Surrogate-model predictions

estimated HSE06 predicts that a complex of a Mn interstitial defect and a Cr interstitial defect in monoclinic ZrO₂ (remark: shallow levels aren't counted) has a transition level above valence band (+7/+6) of 0.88 eV.